Properties predicted by machine learning for real and hypothetical materials:

With ML-r²SCAN+rVV10, we obtain for non-crystalline H6N12O3Si79 (ρ = 1.530 g/cm³) (remark: a learned potential made the glass) a formation energy per atom (E_form) of 0.09 eV atom⁻¹.

Calculations on a-Co31Mo54Zr15 with ML-r2SCAN (remark: a learned potential made the glass) yield a formation energy per atom (E_form) of 0.20 eV atom⁻¹.

With ML-r²SCAN+rVV10, we obtain for non-crystalline Ag13Ge8Sb16Se63 (remark: a learned potential made the glass) a formation energy per atom (E_form) of -0.12 eV atom⁻¹.

Calculations on amorphous Si63N37 oxynitride with 46% N with ML-r²SCAN+rVV10 (remark: a learned potential made the glass) yield a formation energy per atom (E_form) of -1.61 eV atom⁻¹.

With ML-r²SCAN+rVV10, we obtain for non-crystalline Al19Ge44S11Sb26 (remark: a learned potential made the glass) a formation energy per atom (E_form) of -0.16 eV atom⁻¹.

Calculations on non-crystalline Hf0.38Nb0.35Mg0.27O1.905 with ML-r²SCAN+rVV10 (remark: a learned potential made the glass) yield a formation energy per atom (E_form) of -3.23 eV atom⁻¹.

Calculations on non-crystalline As30P16Te54 with ML-r²SCAN+rVV10 (remark: a learned potential made the glass) yield a formation energy per atom (E_form) of 0.15 eV atom⁻¹.

Calculations on non-crystalline Zn0.52Ba0.48O with ML-r²SCAN+rVV10 (remark: a learned potential made the glass) yield a formation energy per atom (E_form) of -2.21 eV atom⁻¹.